Rough figures, taken from calculations and perturbed at random

monoclinic ZrO2, Al on Zr's site next to interstitial H | approximate HSE06 | binding energy (positive if they attract) (Al_Zr(0) + H_i(+1) → Al_Zr–H_i(+1)) 0.22 eV
bixbyite Y2O3, F on the O site paired with a O vacancy carrying total charge +1 | approximate r2SCAN | rate-limiting migration barrier (in all three dimensions) 1.92 eV
wurtzite GaN, nearest-neighbor pair of substitutional Mg on the Ga sublattice and substitutional Fe on the Ga sublattice | approximate HSE06 | neutral-state association energy 0.78 eV
Ge-I, substitutional As on the Ge site next to a single Si atom replacing Ge | approximate HSE06 | fixed-charge binding energy (q = +1) 0.29 eV